# Output of a DFT surrogate for possibly hypothetical materials (not simulated directly)

| Crystal | Theory | Remark | Result |
|---|---|---|---|
| Fm-3m K2O(110) on Pna21 ZnGeN2(100), fit 2 | ML-r²SCAN+rVV10 with HSE06 band edges | - | valence band step from ZnGeN2 to K2O -0.07 eV |
| rhombohedral KSmS2 (10-11)/cubic Si (100) heterointerface, lattice match 2 | ML-r²SCAN+rVV10 with HSE06 band edges | 4f levels left out | valence band step from Si to KSmS2 -1.72 eV |